According to ML-r2SCAN+rVV10, the Rh(111)–NiGe(111) interface (remark: this method failed a lab check) has a work of separation (WoS) of 3.67 J/m^2.

According to ML-r2SCAN+rVV10, Tl2Cd3Te4 in Ibam has an effective hole mass of 0.60 mₑ.

According to ML-r²SCAN, Nd15Sb4Se6S2 in R-3m (remark: 4f levels left out) has an estimated bandgap of 0.00 eV.

According to ML-r²SCAN, NiP in contact with AlGaAs2(001) has a specific interface energy γ_i of 1.17 J/m^2.

At the ML-HSE level, the (100) surface plane of BeSe in F-43m (from the bulk band edges) shows an ionization potential of 6.12 eV.

According to ML-HSE, amorphous germanium-selenium-sulfur (17 at.% Ge, 56 at.% Se and 27 at.% S) (remark: a learned potential made the glass) has an estimated E_g (without band tails) of 2.59 eV.

At the ML-r²SCAN level, the (110) surface plane of Mn2Pd5Si in Cmmm shows a surface energy σ of 1.65 J/m^2.

At the ML-r2SCAN+rVV10 level, amorphous Sn62Si38 oxide (remark: a learned potential made the glass) shows a ρ of 4.79 g/cm^3.

According to ML-HSE, the (10-14) surface plane of BaSr2Sc4Al2P6O21 in R32 (from the bulk band edges) has an ionization potential of 5.97 eV.

According to ML-r2SCAN+rVV10 with HSE06 band edges, the ML ZrNCl/Ni(100) interface (remark: this method failed a lab check) has an n-type Schottky barrier of 0.06 eV.

According to ML-r²SCAN, YNi3Ti9 in C2/m has an estimated bandgap of 0.00 eV.

According to ML-r²SCAN, Mg3MoSiB7 in Cmcm has a K_0 of 171 GPa.